Values estimated by a neural network for possibly hypothetical materials (not simulated directly):

Crystal; Symmetry; Case; Method; Remark; Result
tetragonal Ag2NiInTe4; I-4, tetragonal; -; ML-HSE06 hybrid DFT; -; predicted band gap 0.00 eV
NiAl(110) in contact with PbWO4(101) (scheelite type); -; -; ML-r2SCAN+rVV10; this method failed a lab check; work of separation 0.58 J/m²
rhombohedral Y6WO12(0001) slab; R-3, rhombohedral; -; ML-r2SCAN meta-GGA; -; ionization potential 6.20 eV
β-Al0.75Ga1.25O3/β-Al1.25In0.5Ga0.25O3 on β-In0.25Ga1.75O3(−201); -; -; an ML model of a dielectric-dependent hybrid+SOC; this method failed a lab check; electron barrier from the first layer into the second 0.15 eV
AlGaAs (Al fraction 0.375)/ZnSe heterojunction, coherently strained to (110)-oriented In0.4375Al0.5625As; -; -; ML-HSE06+SOC; this method failed a lab check; hole barrier from the first layer into the second 0.78 eV
hexagonal SbAs13Se4S9; P-62c, hexagonal; -; ML-r2SCAN meta-GGA; -; electronic permittivity 7.02
orthorhombic LaBi(BO3)2(110) slab; Pmc2_1, orthorhombic; -; ML-r2SCAN meta-GGA; -; ionization potential 6.01 eV
Dy2Fe3Al; R-3m; (0001) surface; ML-r2SCAN meta-GGA; -; adsorption energy of COOH by r2SCAN -2.78 eV
tetragonal Sn (elemental tin); I4_1/amd, tetragonal; single sulfur impurity atom; ML-r2SCAN meta-GGA; -; heat of solution from its element 0.02 eV
rhombohedral SrCaU2O8; R-3m, rhombohedral; -; ML-r2SCAN meta-GGA; -; predicted band gap 2.28 eV
tetragonal SmNi9Si4; I4/mcm, tetragonal; -; ML-r2SCAN meta-GGA; -; shear modulus 73 GPa
monoclinic ZrS3(001)/pyroxene-type BiGaO3(001); -; -; ML-r2SCAN+rVV10 with HSE06 band edges; -; valence offset (film less substrate) 0.29 eV